Task: estimate the ML-HSE06 + SOC result for an InGaP (In content 12.5%)/AlGaP (Al content 50%) heterostructure on a (001) GaAs substrate (remark: this method failed a lab check).
Answer: electron barrier from the first layer into the second layer -0.23 eV

Task: estimate the ML-HSE06 + SOC result for GaAs/Al0.5625Ga0.4375As0.4375Sb0.5625 on AlAs(001) (remark: this method failed a lab check).
Answer: electron barrier from the first layer into the second layer 0.25 eV

Q: What does ML-HSE06 + SOC give for In0.0625Ga0.9375As0.6875Sb0.3125/In0.125Al0.875As on InP(001) (remark: this method failed a lab check)?
A: The electron barrier from the first layer into the second layer is 0.41 eV.

Q: What does ML-HSE06 + SOC give for GaAs0.0625Sb0.9375/In0.0625Al0.75Ga0.1875Sb on GaAs(001) (remark: this method failed a lab check)?
A: The electron barrier from the first layer into the second layer is -0.22 eV.

Task: estimate the ML-HSE06 + SOC result for an AlAsSb (Sb content 6.25%)/AlGaSb (Al content 87.5%) heterostructure on a (001) In$_{0.8125}$Al$_{0.1875}$As substrate (remark: this method failed a lab check).
Answer: electron barrier from the first layer into the second layer 0.49 eV

Q: What does ML-HSE06 + SOC give for an Al$_{0.625}$Ga$_{0.375}$As$_{0.8125}$Sb$_{0.1875}$/Al$_{0.625}$Ga$_{0.375}$As$_{0.625}$Sb$_{0.375}$ heterostructure on a (001) Si$_{0.5}$Ge$_{0.5}$ substrate (remark: this method failed a lab check)?
A: The electron barrier from the first layer into the second layer is -0.01 eV.

Q: What does ML-HSE06 + SOC give for a GaAs/InAsP (P content 62.5%) heterostructure on a (001) GaAs$_{0.75}$Sb$_{0.25}$ substrate (remark: this method failed a lab check)?
A: The electron barrier from the first layer into the second layer is -0.21 eV.

Q: What does ML-HSE06 + SOC give for a GaAsP (P content 6.25%)/In$_{0.5625}$Al$_{0.25}$Ga$_{0.1875}$As heterostructure on a (001) InP substrate (remark: this method failed a lab check)?
A: The electron barrier from the first layer into the second layer is -0.02 eV.

Task: estimate the ML-HSE06 + SOC result for an In$_{0.4375}$Ga$_{0.5625}$As$_{0.5625}$P$_{0.4375}$/CdSeTe (Te content 87.5%) heterostructure on a (001) GaAs substrate (remark: this method failed a lab check).
Answer: electron barrier from the first layer into the second layer -0.09 eV

Task: estimate the ML-HSE06 + SOC result for an InGaAs (In content 43.75%)/In$_{0.5}$Al$_{0.5}$As$_{0.375}$P$_{0.625}$ heterostructure on a (001) InP substrate (remark: this method failed a lab check).
Answer: electron barrier from the first layer into the second layer 0.73 eV

Task: estimate the ML-HSE06 + SOC result for Cd0.875Mg0.125Te/Zn0.25Mg0.75Te on Hg0.5Cd0.5Te(001) (remark: this method failed a lab check).
Answer: electron barrier from the first layer into the second layer 0.68 eV

Q: What does ML-HSE06 + SOC give for an In$_{0.125}$Al$_{0.75}$Ga$_{0.125}$N/GaN heterostructure on a (10$\bar{1}$0) GaN substrate (remark: this method failed a lab check)?
A: The electron barrier from the first layer into the second layer is -0.38 eV.